## FrFeRhF6 (P312)
ML-r2SCAN+U shifted to the HSE06 gap results
predicted onset above band gap: 0.153 eV

## CuGe3P2 (P1)
ML-r²SCAN results
longitudinal sound speed: 5.62 km/s

## KNaCu2SeS (Pmmn)
ML-r2SCANh results
volume: 24.5 Å³/atom

## K2CuCl4 (Pnma)
ML-r2SCAN+rVV10 results
net magnetic moment: 0.004 μB/atom

## CuPdSi (C2/m)
ML-r²SCAN results
elastic constant (C44): 61.9 GPa

## Ce6As2Te3Se (Cm)
ML-r2SCAN+rVV10 results
interband ε2 (0.75 eV): 17.3

## GdGa23B8N32 (P1)
ML-r²SCAN results
refractive index: 2.31

## Sc6Ta3Al10V4Zn3 (Pmmm)
ML-r²SCAN results
reflectance (550 nm): 54.6 %